Approximate values from a learned model for real and hypothetical materials (not simulated directly):

| Formula | Space group | Case | Theory | Remark | Result |
|---|---|---|---|---|---|
| S2ZnSi2O7 | P-421m | - | ML-r2SCAN | - | ε(0) 5.2 |
| A15 Nb3Au(100)/cubic KZnF3(100) stack | - | - | ML-r²SCAN+rVV10 with HSE06 band edges | this method failed a lab check | n-SBH 2.0 eV |
| LiAl2NbN4 | Pmn21 | (120) surface | ML-r2SCAN | - | γ_surf 1.7 J/m^2 |
| amorphous hafnium silicon oxynitride (Si/(Hf+Si) = 0.12, N/(N+O) = 0.22) | - | - | ML-r²SCAN+rVV10 | a learned potential made the glass | gravimetric density 9.0 g/cm^3 |
| AlxGa1−xAs (x = 0.75)–Zn0.0625Mg0.9375S0.8125Se0.1875 heterointerface on Ge(110) | - | - | ML-HSE06 with spin–orbit coupling | this method failed a lab check | valence band step from Zn0.0625Mg0.9375S0.8125Se0.1875 to Al0.75Ga0.25As 2.1 eV |
| WSSe monolayer (S side down) supported on Cu(110) | - | - | ML-r²SCAN+rVV10 with HSE06 band edges | this method failed a lab check | n-SBH 0.4 eV |
| film of MgIn on O-terminated diamond(110) | - | - | ML-r²SCAN with HSE06 band edges | this method failed a lab check | n-SBH 3.9 eV |
| BaTi4Ga2GeTe4 | #71 | - | ML-PBEsol | - | B0 57 GPa |
| amorphous SiO2/HfO2 with an oxide layer of 50% Ra and 50% Th | - | - | ML-r2SCAN | a learned potential made the glass; this method failed a lab check; the HfO2 is largely crystalline | ΔVt -0.79 V |
| Mg3Ga2Si2 | #71 | (116) slab | ML-RPBE | - | energy of adsorption of CO (GGA-RPBE) -0.3 eV |
| amorphous tantalum silicon titanium oxynitride (Si/(Ta+Si+Ti) = 0.39, Ti/(Ta+Si+Ti) = 0.14, N/(N+O) = 0.2) | - | - | ML-r2SCAN | a learned potential made the glass | predicted bandgap with tail states 2.5 eV |
| HfO2 covered by Lu3Co, with 2 O/nm² at the interface | - | - | ML-r2SCAN | a learned potential made the glass | work of adhesion Wad for rigid separation 4.0 J/m^2 |
| LaScO3–PbTiO3 heterointerface on Ba0.5Ca0.5HfO3(001) | - | - | an ML model of a dielectric-dependent hybrid with spin–orbit coupling | this method failed a lab check | valence band step from PbTiO3 to LaScO3 -1.1 eV |
| RuAl(110) on Zr-ended CaZrO3(010) (orthorhombic perovskite structure) | - | - | ML-r²SCAN+rVV10 | this method failed a lab check | reversible work per unit area to separate the interface into two free surfaces 1.6 J/m^2 |
| Ta2Ga2Ge5Te10 | #156 | - | ML-r²SCAN+D4 | - | B0 30 GPa |
| PtV2O6 | #162 | - | ML-r²SCAN+rVV10 | - | predicted band gap 0.0 eV |
| CaSn(PO4)2 | C2/c | (10-1) surface, from the bulk band edges | ML-r2SCAN | - | ionization potential 8.3 eV |
| Rb2Zn3S4 | #72 | - | ML-r²SCAN+rVV10 | without LO-TO splitting | ω_max(Γ) 345 cm-1 |
| Ag2GeSeTe2 | #36 | - | ML-HSE06+D3 | - | enthalpy of formation -0.1 eV/atom |
| InxAl1−xAs (x = 0.5)–In0.75Al0.125Ga0.125As heterointerface on GaAs(001) | - | - | ML-HSE06 with spin–orbit coupling | this method failed a lab check | valence band step from In0.75Al0.125Ga0.125As to In0.5Al0.5As -0.3 eV |
| ordered Ba2Ge0.5Si0.5As4 | #82 | arsenic on the silicon site | ML-r²SCAN+rVV10 with HSE06 band edges | further charges may be stable | (+/0) thermodynamic transition level above the valence band edge 0.7 eV |
| cubic Ba3SnO(100) on top of hexagonal AlN(11-20) | - | - | ML-r²SCAN+rVV10 | this method failed a lab check | work per unit area to separate the interface into two free surfaces 1.3 J/m^2 |
| Cs3VCrMoF15 | #121 | - | ML-r²SCAN+U | - | hole effective mass mh* 25 m_e |
| InxGa1−xAs (x = 0.75)–Al0.9375Ga0.0625As0.375Sb0.625 heterointerface on GaSb(001) | - | - | ML-HSE06 with spin–orbit coupling | this method failed a lab check | valence band step from Al0.9375Ga0.0625As0.375Sb0.625 to In0.75Ga0.25As 0.0 eV |
| ZrB12 on AlGaSb2(110) | - | - | ML-r2SCAN | - | interface energy 1.3 J/m^2 |
| Ac4Y4Np3OsO18F6 | #146 | - | ML-r2SCAN | - | predicted band gap 0.7 eV |
| Mg10Cu21Rh4W | P1 | - | ML-r2SCAN | - | resistivity ρ at 300 K 22 μΩ·cm |
| Y6C3Te | #11 | neutral vacancy on the carbon sublattice, C-rich | ML-r2SCAN | - | ΔEf 1.5 eV |
| InCrTaO6 | P42nm | - | ML-r²SCAN+U | - | shear modulus 90 GPa |
| ordered Ga0.75Al0.25Sb | #215 | tin-on-antimony substitution | ML-r²SCAN+rVV10 with HSE06 band edges | further charges may be stable | (0/−) thermodynamic transition level above the valence band edge 0.0 eV |
| film of Co2Si on ZnTe(001) | - | - | ML-r2SCAN | - | interface energy 1.7 J/m^2 |
| HfF4 | C2/m | (001) surface | ML-r²SCAN+rVV10 | - | ionization potential 10.3 eV |